Calculated results with some random noise added

{"formula": "alpha-quartz silica", "sg": "#154", "case": "Sn-P pair (Sn_Si–P_Si)", "xc": "approximate HSE06", "remark": "the host may rearrange around P_Si–Sn_Si(-1)", "association energy (> 0 is attractive) for P_Si′ + Sn_Si× -> (P_Si-Sn_Si)′ [eV]": 2.38}
{"formula": "monoclinic HfO2", "sg": "P21/c", "case": "Sc on Hf's site next to Si on Hf's site", "xc": "approximate HSE06", "transition level ε(0/1-) measured from the VBM [eV]": 1.48}
{"formula": "Cu2O", "sg": "Pn-3m", "case": "Zn migration by the interstitial mechanism, cuprite, charge 0", "xc": "approximate HSE06", "E_m (3D) [eV]": 0.85}
{"formula": "C", "sg": "Fd-3m", "case": "In migration by the vacancy mechanism, diamond-cubic, on C's site, paired with a vacancy of C, charge -2, unpaired electrons: 1", "xc": "approximate r2SCAN", "remark": "r2SCAN's barrier changed by -0.86 eV from the smaller supercell to the larger, so it may not be converged in the cell's size", "E_m (3D) [eV]": 10.11}